Estimated by a model fitted to DFT

Q: What does surrogate HSE06 give for Cl_S-O_S in molybdenite (MoS2) (space group P6_3/mmc) (remark: shallow levels aren't counted)?
A: The (+1/0) level relative to the valence band maximum is 0.88 eV.

Q: What does ML-HSE06 give for In on C's site next to interstitial Co in 3C-SiC (space group F-43m)?
A: The binding energy of the complex (positive means attraction) for (In_C-Co_i)× from In_C′ + Co_i• is 0.87 eV.

Q: What does estimated HSE06 give for Li_Zr-N_O in monoclinic ZrO2?
A: The binding energy of the complex (positive means attraction) for Fermi level at the host's own trapped hole's level is 2.94 eV.

Task: estimate the ML-HSE06 result for Cd_Sc-Ta_Sc in C-type Sc2O3 (remark: shallow levels aren't counted).
Answer: (+2/+1) level relative to the valence band maximum 0.51 eV